Estimated by a model fitted to DFT

I4/mmm MoSi2(001) on Fd-3m Ge(110) by estimated r2SCAN+rVV10 (remark: this method failed a lab check: work of separation) => interface separation energy 1.9 J m-2
RuAl (100) grown on LaAsTe (100) by estimated r2SCAN+rVV10 (remark: this method failed a lab check: work of separation) => interface separation energy 3.1 J m-2
Ho (0001) grown on SrTl (111) by estimated r2SCAN+rVV10 => interface separation energy 1.8 J m-2
Fdd2 Y3Ge5(001) on F-43m LiAlSi(100) by estimated r2SCAN+rVV10 (remark: this method failed a lab check: work of separation) => interface separation energy 2.1 J m-2